NbSe₂–1L h-BN interface | ML-r²SCAN+rVV10 | unrelaxed work of separation W_sep: 0.3 J m⁻²
monolayer MoSi2N4 on IrO2(110) | ML-r²SCAN+rVV10 | unrelaxed work of separation W_sep: 0.5 J m⁻²